Estimated by a model fitted to DFT

Ge in Fd-3m, I migration by the interstitial mechanism, diamond-cubic, charge +1 / ML-estimated r2SCAN / migration enthalpy: 1.65 eV
rutile TiO2 in P42/mnm, La_Ti-Na_i complex / ML-predicted HSE06 (remark: shallow levels aren't counted) / ε(+2/+1) − E_V: 0.37 eV
zinc-blende GaAs in F-43m, complex of Mn in place of one Ga atom and a vacancy on the Ga site / ML-predicted HSE06 / association energy for Mn_Ga(-1) + v_Ga(-1) → Mn_Ga–v_Ga(-2): 0.32 eV
Al2O3 in R-3c, Br migration by the interstitial mechanism, corundum, charge +3 / surrogate r2SCAN / kinetic barrier to long-range diffusion: 2.65 eV
C in Fd-3m, As occupying one C site in the first coordination shell of the La_C substitutional defect / ML-predicted HSE06 (remark: shallow levels aren't counted) / E_C − ε(+1/0): 2.99 eV
SiC in P63mc, Ru_Si with a neighbouring V_Si [+2], 4H / surrogate r2SCAN / hopping barrier for long-range diffusion: 5.72 eV
wurtzite GaN, Na on Ga's site next to interstitial Cu / ML-predicted HSE06 / binding energy (positive if they attract) (Na_Ga(-1) + Cu_i(+2) → Na_Ga–Cu_i(+1)): 2.26 eV
baddeleyite-type HfO2, fluorine atom occupying an oxygen site next to a Li_i interstitial / surrogate HSE06 / defect-pair binding energy for F_O(+1) + Li_i(-1) → F_O–Li_i(0): 0.62 eV